Q: What does ML-DFT (r2SCAN) give for Ba₃ScHf₂O₉ (P3̄m1)?
A: The elastic constant (C12) is 89 GPa.

Task: estimate the ML-DFT (r2SCAN) result for Ag₂AsPS₄ (P3) (300 K).
Answer: median lifetime (heat carriers) 13.7 ps

Task: estimate the ML-DFT (r2SCAN) result for InFeNi6 (P-6m2).
Answer: transverse sound speed 2.87 km/s

Q: What does ML-DFT (r2SCAN) give for Ca5ZnCr2S9 (I-4c2)?
A: The Debye temperature of the mean phonon frequency is 393 K.

Q: What does ML-HSE06+SOC give for Si₀.₈₄₃₇₅Ge₀.₀₆₂₅Sn₀.₀₉₃₇₅/Sn₁₋ₓGeₓ (x = 0.15625) on Ge(001)?
A: The predicted second layer's gap is 0.246 eV.

Q: What does ML-DFT (r2SCAN) give for ZnAl2 (I4/mmm)?
A: The vibrational free energy (600 K) is -137 meV/atom.

Q: What does ML-DFT (r2SCAN) give for TiB₂ (P6/mmm)?
A: The interband ε2 (1 eV) is 37.3.

Task: estimate the ML-r2SCAN+U shifted to the HSE06 gap result for Al2SiO4 (Pnma).
Answer: refractive index at long wavelengths 1.79